# Predictions of a model fitted to DFT for known or invented materials (not simulated directly)

[ML-HSE06] Na2P (I4/mmm): mean electron effective mass = 0.32 electron masses
[ML-r²SCAN] CrAs₃S (Immm), (114) face: surface energy = 0.53 J/m²
[ML-r²SCAN] ZnAl₂GeSb₄ (Pmn2₁): electronic permittivity = 12.9
[ML-r²SCAN] Ir (iridium) (Fm-3m), isolated Zr solute atom: heat of solution from its element = -2.32 eV
[ML-r2SCAN+rVV10 with HSE06 band edges] monolayer ZrNCl supported on TiC(100) (remark: this method failed a lab check): electron barrier = 0.20 eV
[ML-HSE06] Rb₂PdBr₂Cl₄ (I4/mmm): estimated band gap = 1.67 eV
[ML-r²SCAN] amorphous SiO2/HfO2 with an oxide layer of 75% W and 25% P (remark: a learned potential made the glass; this method failed a lab check; the HfO2 is largely crystalline): threshold shift = -0.269 V
[ML-r²SCAN] amorphous SiO₂/HfO₂ with a mixed-oxide dipole layer (75% Ge, 25% Al) (remark: a learned potential made the glass; this method failed a lab check; the HfO2 is largely crystalline): threshold shift = 0.022 V
[ML-r²SCAN] Na₄Ce₂BiAsS₈ (P3m1): formation energy = -1.38 eV per atom
[an ML model of the study of adsorption in HSE06+D4 (starting from r2SCAN's structures)] ScHf₃Te₈ (R-3m), (01-15) face: adsorption energy of H by HSE06+D4 = 0.00 eV
[ML-r²SCAN] W₆C₂P (P-31m), (10-10) face: work function = 4.48 eV
[ML-HSE06 on a learned potential's paths] Tb₂Ge₂O₇ (terbium digermanate) (P2₁/c), Tb diffusion via vacancies, ion charge: 3, path: the easiest: migration barrier = 1.86 eV
[ML-r2SCAN+rVV10] K2Tl2SnCl6 (C2/m): estimated band gap = 2.98 eV
[ML-r2SCAN with hybrid band edges] a-LaScO₃ on GaN (remark: a learned potential made the glass; this method failed a lab check): electron barrier = 1.73 eV
[ML-r2SCAN+rVV10] Cs₆PbSe₄ (Pmm2) (remark: without LO-TO splitting): highest zone-center phonon frequency = 150 cm⁻¹
[ML-r2SCAN with HSE06 band edges] PtSi₃As₂ (P1), Te replacing As (remark: further charges may be stable): transition level above valence band (+1/0) = 0.73 eV
[ML-r²SCAN] Ge₃N₄ (trigermanium tetranitride) (Fd-3m), (100) face, from the bulk band edges: ionization potential = 6.44 eV
[ML-GW (G0W0@r2SCAN)] Rb₃YV₂O₈ (P-3m1): estimated band gap = 6.10 eV
[ML-r2SCAN and r2SCAN+rVV10] MgCdS₂ (I-42d): electronic permittivity = 4.52
[ML-r²SCAN] Sc₄NiPt₂Zn (R-3m), neutral Ni vacancy, Ni-rich: formation energy = 0.76 eV
[ML-r²SCAN] Na₈Mo₉N₁₈ (P-31m), (0001) face: work function = 2.48 eV
[ML-r2SCAN, quasi-harmonic to first order] FePd4Ir (Pnma): mean linear thermal expansion at 300 K by r2SCAN = 11.2 10⁻⁶/K
[ML-r²SCAN] amorphous Ge27Se36Te37 (remark: a learned potential made the glass): static dielectric constant = 14.6
[ML-r²SCAN] amorphous SiO₂/HfO₂ with a mixed-oxide dipole layer (50% Ca, 50% W) (remark: a learned potential made the glass; this method failed a lab check; the HfO2 is largely crystalline): threshold shift = -0.493 V
[ML-r2SCAN+rVV10] bilayer Nb₃WS₈ (remark: this method failed a lab check): work of separation = 0.377 J/m²
[ML-r²SCAN] SrAgP (P6₃/mmc): static dielectric constant = 22.0
[ML-r²SCAN] CoW₆N₄ (Cmcm): bulk modulus = 349 GPa
[ML-r²SCAN] half-Heusler YNiSb: electronic permittivity = 16.7
[ML-r²SCAN] amorphous Si₀.₆₁Al₀.₃₅Nb₀.₀₄O₁.₈₄₅ (remark: a learned potential made the glass): formation energy = -2.96 eV/atom
[ML-r2SCAN+rVV10] bilayer As2S3 (group 2) (remark: this method failed a lab check): work of separation = 0.261 J/m²
[ML-r2SCAN+rVV10] TiRh3Zn2 (P-3m1): bulk modulus = 213 GPa
[ML-r2SCAN+U] NiIn₃Cr₂(VO₄)₆ (P1): formation energy = -2.17 eV per atom